Machine-learning estimates for real and hypothetical materials:

compound & symmetry & system & theory & remark & result \\
\hline
Te2Rh6P(311) slab & No. 225 & - & ML-r²SCAN & - & surface energy per unit area 1.04 J/m^2 \\
BiTbSe3 & No. 62 & - & ML-r²SCAN+rVV10 & without LO-TO splitting & highest phonon wavenumber at q = 0 (without LO–TO splitting) 197 cm^-1 \\
Au2V4CN & No. 164 & - & ML-r²SCAN & - & bulk modulus B_0 201 GPa \\
non-crystalline Hf0.82Al0.09Ta0.09O2 & - & - & ML-r²SCAN with HSE06's shift & a learned potential made the glass; this method failed a lab check & predicted optical gap E_opt from Tauc extrapolation 5.17 eV \\
SrCo3O(PO4)3 & R3m & - & ML-r²SCAN+U and HSE06 & - & static ε_r 11.9 \\
Zr9C8(10-11) slab & No. 162 & - & ML-r²SCAN & - & oxygen adsorption energy calculated with the r²SCAN functional -2.78 eV \\
a-Al14Ni42P4Ti40 & - & - & ML-r²SCAN & a learned potential made the glass & formation energy relative to the pure elements -0.40 eV atom⁻¹ \\
SrSnS2 & R-3m & - & ML-HSE & - & ε_∞ 7.27 \\
CdLi4Ge2S7(010) slab & No. 9 & from the bulk band edges & ML-HSE & - & ionization potential 6.95 eV \\
InAlAs (In fraction 0.9375)/Al0.25Ga0.75As0.0625Sb0.9375 heterojunction, strained to GaSb (110) & - & - & ML-HSE06 with spin–orbit coupling & this method failed a lab check & valence-band offset (first layer minus the second layer) -0.50 eV \\
Sr8Sb4OF2 & No. 139 & interstitial H atom (H_i) & an ML model of the study of a defect (r²SCAN+rVV10, against HSE06's band edges) & further charges may be stable & ΔE_f of the defect at midgap under optimal growth conditions for its formation 0.94 eV \\
Cd in Rh at 500 K & - & - & ML-r²SCAN & - & free energy change per solute atom on segregation from the bulk to grain boundaries -0.61 eV \\
monolayer InSe on As(0001) & - & - & ML-r²SCAN+rVV10 with HSE06 band edges & this method failed a lab check & n-type barrier height 0.51 eV \\
PdBa3As & No. 14 & - & ML-r²SCAN+rVV10 & - & predicted energy gap 0.00 eV \\
Mo2B deposited on BP(110) & - & - & ML-r²SCAN & - & specific interface energy γ_i 2.13 J/m^2 \\
La2Ca2BaN4 & No. 8 & - & ML-r²SCAN & - & valence-band hole effective mass 1.63 mₑ \\
Ta2B & Pnnm & (010) surface & ML-r²SCAN & - & WF 4.04 eV \\
SnInNaO4 & No. 62 & carriers: electrons & ML-HSE06 with spin-orbit coupling where it matters & - & effective mass of electrons 0.29 mₑ \\
Ti3H8N10O & P-1 & - & ML-HSE & - & predicted energy gap 2.72 eV \\
Cu2Sb deposited on Ge(110) & - & - & ML-r²SCAN with HSE06 band edges & this method failed a lab check & n-type barrier height 0.59 eV \\
Sr4Ge3Ir2 & No. 12 & - & ML-r²SCAN & - & ΔE_f -0.62 eV atom⁻¹ \\
amorphous Co40B32P18Ta10 & - & - & ML-r²SCAN & a learned potential made the glass & formation energy relative to the pure elements -0.20 eV atom⁻¹ \\
Ag(111)/monolayer ZrNCl & - & - & ML-r²SCAN+rVV10 with HSE06 band edges & this method failed a lab check & n-type barrier height 0.12 eV \\
TiBeCuKSe3S & No. 40 & interstitial H atom (H_i) & ML-r²SCAN with HSE06 band edges & further charges may be stable & donor level (+/0) above E_v 1.09 eV \\